Estimates for ideal, clean interfaces

| Crystal | Theory | Remark | Work of separation [J m⁻²] |
|---|---|---|---|
| LiF(001) (rock salt structure) covered by Ca(111) | ML-r2SCAN+rVV10 | this method failed a lab check: a work of adhesion's change between two substrates | 0.25 |
| Ta₂Ni(110) [I4/mcm]/Sr₂Nb₅O₉(001) [P4/mmm] junction | ML-r2SCAN+rVV10 | - | 2.88 |
| Hf₃Si₂(110) [P4/mbm]/Na(110) [Im3̄m] junction | ML-r2SCAN+rVV10 | - | 1.49 |
| Fd-3m SrPd2(111) on R-3c AlF3(0001) | ML-r2SCAN+rVV10 | this method failed a lab check: work of separation | 0.67 |
| Fm-3m Pd(111) on R-3m AgInO2(01-12) | ML-r2SCAN+rVV10 | this method failed a lab check: work of separation | 1.67 |
| MgAg(110) [Pm3̄m]/CuAl₂(211) [I4/mcm] junction | ML-r2SCAN+rVV10 | - | 2.08 |
| NdPt₂(100) [Fd3̄m]/SrRuO₃(010) [Pnma] junction | ML-r2SCAN+rVV10 | - | 4.68 |
| TbHg(111) [Pm3̄m]/ZnTiO₃(0001) [R3̄] junction | ML-r2SCAN+rVV10 | this method failed a lab check: work of separation | 2.81 |